Machine-learning estimates, not calculations

an YB2(11-20) (P6/mmm)/TiAlN2(001) (P4/mmm) [rock salt (100)] stack was studied in ML-predicted r²SCAN+rVV10, where its interface separation energy equals 2.27 J/m2.
a CoGa(110) (Pm-3m)/GaAs(111)A (F-43m) stack was studied in ML-predicted r²SCAN+rVV10 (remark: this method failed a lab check: work of separation), where its interface separation energy equals 1.33 J/m2.
a Mo3B2(100) (P4/mbm)/FeGa3(001) (P42/mnm) stack was studied in ML-predicted r²SCAN+rVV10 (remark: this method failed a lab check: work of separation), where its interface separation energy equals 4.26 J/m2.
a HgF2(111) (Fm-3m)/CaMg2Sb2(0001) (P-3m1) stack was studied in ML-predicted r²SCAN+rVV10, where its interface separation energy equals 2.02 J/m2.
a CoPt(001) (P4/mmm)/W(100) (Im-3m) stack was studied in ML-predicted r²SCAN+rVV10, where its interface separation energy equals 5.28 J/m2.
an YSe(100) (Fm-3m)/Mo2B(101) (I4/mcm) stack was studied in ML-predicted r²SCAN+rVV10, where its interface separation energy equals 2.02 J/m2.
Within ML-predicted r²SCAN+rVV10, a TaMoN(001) (P4/nmm)/Zr(10-10) (P63/mmc) stack is found to have an interface separation energy of 2.76 J/m2.
Within ML-predicted r²SCAN+rVV10, a PdGe(111) (Pnma)/SrPd5(10-10) (P6/mmm) stack is found to have an interface separation energy of 3.49 J/m2.
a NbN(100) (Fm-3m)/SrO(100) (Fm-3m) stack was studied in ML-predicted r²SCAN+rVV10 (remark: this method failed a lab check: work of separation), where its interface separation energy equals 1.16 J/m2.
Within ML-predicted r²SCAN+rVV10, the interface between Hf(0001) and Si3N4(0001) (β-silicon nitride type) (remark: this method failed its lab check) is found to have a work of interfacial separation per unit area of 3.56 J/m2.
an In(001) (I4/mmm)/ZrW2(100) (Fd-3m) stack was studied in ML-predicted r²SCAN+rVV10, where its interface separation energy equals 3.31 J/m2.
Pnma MoGe2(001) on Fm-3m ErSb(100) was studied in ML-predicted r²SCAN+rVV10, where its interface separation energy equals 1.81 J/m2.